Machine-learning estimates, not calculations

Q: What does ML-predicted r2SCAN+rVV10 give for the Sc<sub>3</sub>InN(100)/FeSi(100) interface (remark: this method failed a lab check: work of separation)?
A: The ideal work of separation (W<sub>sep</sub>) is 4.25 J/m^2.